Bi$_2$O$_2$Se (101)/Li$_2$PdO$_2$ (001) stack | ML-r²SCAN+rVV10 with HSE06 band edges | valence band offset E$_v$(Bi$_2$O$_2$Se) − E$_v$(Li$_2$PdO$_2$): 0.52 eV
Fddd RuAl2(001) on P42/nmc HfO2(001) | ML-r²SCAN+rVV10 with HSE06 band edges | valence band offset E$_v$(RuAl$_2$) − E$_v$(HfO$_2$): 4.90 eV
R-3m SnSb2Te4(0001) on Fd-3m Ge(111) | ML-r²SCAN+rVV10 with HSE06 band edges | valence band offset E$_v$(SnSb$_2$Te$_4$) − E$_v$(Ge): -0.14 eV
RhF$_3$ (10$\bar{1}$4)/Ag$_2$BaGeS$_4$ (001) stack | ML-r²SCAN+rVV10 with HSE06 band edges | valence band offset E$_v$(RhF$_3$) − E$_v$(Ag$_2$BaGeS$_4$): -1.17 eV
RbF (100)/CuInS$_2$ (101) stack, fit 2 | ML-r²SCAN+rVV10 with HSE06 band edges | valence band offset E$_v$(RbF) − E$_v$(CuInS$_2$): -2.70 eV
K$_2$SiF$_6$ (111)/InGaAs$_2$ (001) [zincblende (100)] stack | ML-r²SCAN+rVV10 with HSE06 band edges | valence band offset E$_v$(K$_2$SiF$_6$) − E$_v$(InGaAs$_2$): -6.15 eV
I-42d CuGaTe2(110) on Fm-3m CsF(110) | ML-r²SCAN+rVV10 with HSE06 band edges | valence band offset E$_v$(CuGaTe$_2$) − E$_v$(CsF): 3.92 eV
Li$_3$TaO$_4$ (001)/cubic ZnS (110) stack | ML-r²SCAN+rVV10 with HSE06 band edges | valence band offset E$_v$(Li$_3$TaO$_4$) − E$_v$(ZnS): -1.88 eV
I4/mmm Ba2ZnN2(001) on Fd-3m C(111) | ML-r²SCAN+rVV10 with HSE06 band edges | valence band offset E$_v$(Ba$_2$ZnN$_2$) − E$_v$(C): 1.80 eV
P21/c La2SiO5(10-1) on F-43m BeSe(110) | ML-r²SCAN+rVV10 with HSE06 band edges | valence band offset E$_v$(La$_2$SiO$_5$) − E$_v$(BeSe): -2.09 eV
R-3m NaHF2(11-20) on I-42d AgAlS2(110) | ML-r²SCAN+rVV10 with HSE06 band edges | valence band offset E$_v$(NaHF$_2$) − E$_v$(AgAlS$_2$): -4.74 eV
CuAlS$_2$ (110)/LaOF (101) stack | ML-r²SCAN+rVV10 with HSE06 band edges | valence band offset E$_v$(CuAlS$_2$) − E$_v$(LaOF): 2.11 eV